Crystal	Symmetry	Functional	Effective mass of a hole (m*h) [m_e]
Cs16Th8Te21Se3	R3m, no. 160	ML-r2SCAN+rVV10	1.92
KMnScF6	C2/m, no. 12	ML-r2SCAN+U	28.6